Surrogate-model predictions

* molybdenite (molybdenum disulphide) (space group P6_3/mmc), defect pair of an interstitial Cr atom and a Te-on-S substitution: ML-estimated HSE (remark: shallow levels aren't counted) (1+/0) CTL above the VBM 1.3 eV
* tetragonal STO (space group I4/mcm), defect pair of a Te-on-O substitution and a Ga-on-Ti substitution: ML-estimated HSE (remark: shallow levels aren't counted) (5+/3+) CTL above the VBM 0.83 eV
* β-silicon carbide, defect pair of a S-on-C substitution and a Cl-on-C substitution: ML-predicted HSE (remark: shallow levels aren't counted) (2+/1+) CTL above the VBM 1.95 eV
* monoclinic HfO2 (space group P21/c), Ta on Hf's site next to interstitial C: ML-estimated HSE (remark: shallow levels aren't counted) (2-/3-) CTL above the VBM 5.41 eV